Learned estimates of DFT results for possibly hypothetical materials

TiN(001) on Sr-ended SrHfO3(101) (orthorhombic perovskite structure)
functional: ML-r2SCAN+rVV10
film–substrate separation: 2.32 Å

tetragonal SrHgH4 (I41/a, no. 88)
functional: ML-r²SCAN
cohesive energy of the solid: 2.20 eV per atom